Formula	Method	Remark	WF_eff [eV]
largely disordered Pb3Al/a-HfSiO4 gate stack, interfacial oxygen 7 nm⁻²	ML-DFT-r2SCAN	a learned potential made the glass; this method failed a lab check	4.75
crystalline TaWN2/a-ZrO2 gate stack, interfacial oxygen 7 nm⁻²	ML-DFT-r2SCAN	a learned potential made the glass; this method failed a lab check	4.87
crystalline Hf3VC4/a-Al2O3 gate stack	ML-DFT-r2SCAN	a learned potential made the glass; this method failed a lab check	4.16
Cd3Ga/a-HfO2 gate stack	ML-DFT-r2SCAN	a learned potential made the glass; this method failed a lab check	3.82
AlSr/a-Al2O3 gate stack	ML-DFT-r2SCAN	a learned potential made the glass; this method failed a lab check	3.27
AuTc/a-Al2O3 gate stack, interfacial oxygen 4.5 nm⁻²	ML-DFT-r2SCAN	a learned potential made the glass; this method failed a lab check	5.59
Al3Zr on amorphous HfSiO4	ML-DFT-r2SCAN	a learned potential made the glass; this method failed a lab check	3.88
Mo3Pt/a-ZrO2 gate stack	ML-DFT-r2SCAN	a learned potential made the glass; this method failed a lab check	4.17
crystalline IrZn/a-HfO2 gate stack, interfacial oxygen 4.5 nm⁻²	ML-DFT-r2SCAN	a learned potential made the glass; this method failed a lab check	5.12
CoMg on amorphous ZrO2 with 7 O/nm² between them	ML-DFT-r2SCAN	a learned potential made the glass; this method failed a lab check	3.67
crystalline W3YC4 on amorphous Al2O3	ML-DFT-r2SCAN	a learned potential made the glass; this method failed a lab check	3.85
W3Sr on amorphous Al2O3	ML-DFT-r2SCAN	a learned potential made the glass; this method failed a lab check	3.28